Q: What does an ML model of a dielectric-dependent hybrid + spin-orbit coupling give for the β-(AlxGa1−x)2O3 (x = 0.125)–β-Ga2O3 heterointerface (substrate: β-Al0.75In0.25GaO3(010)) (remark: this method failed a lab check)?
A: The hole barrier from the first layer into the second is 0.03 eV.

Task: estimate the ML-r²SCAN+rVV10 result for Ba3HfNbSn5Au4 [C2/m].
Answer: estimated band gap 0.00 eV

Q: What does ML-r2SCAN meta-GGA give for amorphous SiO2/HfO2 with an oxide layer of 75% Nb and 25% Sc (remark: a learned potential made the glass; this method failed a lab check; the HfO2 is largely crystalline)?
A: The threshold shift is -0.144 V.

Task: estimate the ML-r2SCAN meta-GGA result for Li2CdGeSe4 [I-42m].
Answer: shear modulus 15.6 GPa